K3MgMn2O6 (P1) was studied in ML-r2SCAN+U shifted to the HSE06 gap, where its ideal solar cell efficiency η (thickness L = 0.5 μm, direct absorption) equals 3.1 %.

Within ML-r2SCAN+rVV10 shifted to the HSE06 gap, monoclinic potassium chlorostannate is found to have an ideal solar cell efficiency η (thickness L = 0.5 μm, direct absorption) of 0.0 %.

Within ML-r2SCAN+rVV10 shifted to the HSE06 gap, C16H12F2O2S (P-1) is found to have an ideal solar cell efficiency η (thickness L = 0.5 μm, direct absorption) of 0.1 %.

orthorhombic dicesium chromate (Cs2CrO4) (Pnma) was studied in ML-r2SCAN shifted to the HSE06 gap, where its ideal solar cell efficiency η (thickness L = 0.5 μm, direct absorption) equals 0.0 %.